monoclinic As3Si3Rh [Cm] is characterized by a room-temperature ML-estimated band gap of 1.0 eV.
Update: LiIn0.52Ga0.48Te2 (I-42d) ML-estimated band gap is 1.86 eV.
As a reference point, Ga0.6B0.4N has an ML-estimated bandgap of 4.69 eV.
Students should remember that CsZnAsS4 has an ML-estimated energy gap of 1.99 eV.
Worth remembering: orthorhombic LaMnS3 (Pnma) has an ML-estimated forbidden gap of 1.4 eV.
Actually the ML-estimated band gap of CsGdHgO3 is 3.48 eV.
CsTbSiSe4 is described by an ML-estimated bandgap of 3.0 eV.
Key facts about Rb0.56Cs0.44PbI3
• ML-estimated band-gap energy: 2.06 electronvolts